README: all listed values are machine-learned estimates of what the stated method would give and should not be cited as calculations or measurements. Some random noise has been added.

What does ML-r2SCAN+rVV10 give for the interfacial work of separation of the Ir(111)/TiN(110) (rock salt structure) stack with Cl impurities at 1.0e15 cm⁻² between the layers (remark: this method has passed no lab check, and failed one on pairs that react)? 1.04 J/m².
Within ML-r2SCAN, the work of separation after relaxation for a film of In(101) on Ti-ended Ti5Si3(0001) (Mn5Si3 structure) with a sheet density of 8.4e14 B atoms per cm² at the interface (remark: not checked against measurements) comes to 1.4 J/m².
The ML-r2SCAN+rVV10 result for the work of separation (relaxed, with the impurity staying on whichever surface gives the lower energy) of O-ended PdCoO2(0001) (delafossite structure) covered first with B at 0.86 monolayer coverage and then with Rh(111) (remark: this method has passed no lab check, and failed one on pairs that react) is 4.4 J/m².
With exchange and correlation described by ML-r2SCAN+rVV10, the interfacial work of separation for In(101) on Hf-ended orthorhombic perovskite-type SrHfO3(101) with 3.0e14 F atoms per square centimetre where the two meet (remark: this method failed a lab check: a work of adhesion's change between two substrates) is about 1.18 J/m2.
The ML-r2SCAN functional places the work of separation after relaxation for Pd(111) deposited over Mg at 1/3 monolayer coverage on B-type pentoxide-type Nb2O5(111) (remark: not checked against measurements) at 1.6 J/m².
Modelling the Os(0001)/W-ended tungsten carbide-type WC(0001) interface with O at an areal density of 3.4 nm^-2 (remark: this method has passed no lab check, and failed one on pairs that react) with ML-r2SCAN+rVV10, one finds that the interfacial work of separation is 3.75 J/m2.
If you need the interfacial work of separation for the Cr(110)/Zr-ended 211 MAX-type Zr2SnC(0001) interface after the addition of 1.3e15 O atoms per square centimetre (remark: this method has passed no lab check, and failed one on pairs that react), ML-r2SCAN+rVV10 gives 2.57 J/m².
Property: film-substrate work of separation (including relaxation, with the impurity remaining on the surface where it is more stable); system: the RuAl(110)/α-MoB-type MoB(112) junction incorporating 0.17 ML of B (remark: not checked against measurements); ML-r2SCAN value: 4.0 J/m2.
ML-r2SCAN+rVV10 relaxed work of separation (cost per unit area of detaching the film, with the impurity on the more favourable face) for CoAl(110)/Hf-ended aluminium diboride-type HfB2(0001) with H at 0.25 monolayer coverage between film and substrate (remark: this method has passed no lab check, and failed one on pairs that react): 3.48 J/m2.
The ML-r2SCAN+rVV10 separation energy per unit area (after relaxation, impurity kept on the side that minimizes the energy) for NiAl(110) bonded to rhombohedral oxyfluoride-type YOF(0001) with C at a coverage of 0.12 ML in between (remark: this method failed a lab check: a work of adhesion's change between two substrates) is 0.4 J/m².
In the ML-r2SCAN description of Sn(100) on Ta-ended TaB2(0001) (aluminium diboride structure) with Ti at an areal density of 6.1 nm^-2 between them (remark: not checked against measurements), the relaxed adhesion energy (work per area to split the interface, minimized over which surface keeps the impurity) is 3.4 J/m2.
In the case of Ta(110) bonded to C-ended antiperovskite-type Ti3AlC(111) with 0.17 ML of O in between (remark: not checked against measurements), the separation energy per unit area (after relaxation, impurity kept on the side that minimizes the energy) from ML-r2SCAN is about 4.6 J/m2.
For the interfacial work of separation (both surfaces relaxed, impurity retained by the one that binds it more strongly) for Au(001) on B-ended NbB2(0001) (aluminium diboride structure) with 0.58 ML of H between them (remark: this method has passed no lab check, and failed one on pairs that react), the ML-r2SCAN+rVV10 value is 1.5 J/m2.
Within ML-r2SCAN+rVV10, the work of separation (relaxed separated slabs minus the joined interface, per unit area, with the impurity on its preferred side) for Al3Sc(111) in contact with delafossite-type PtCoO2(01-12) across an interface containing 0.81 ML of O (remark: this method has passed no lab check, and failed one on pairs that react) comes to 2.2 J/m².
For the relaxed work of separation (impurity left on the energetically preferred surface) for a layer of Cu(111) on a substrate of corundum-type Al2O3(11-20) with a sheet density of 1.3e15 H atoms per cm² sandwiched between them (remark: not checked against measurements), the ML-r2SCAN value is 0.4 J/m².
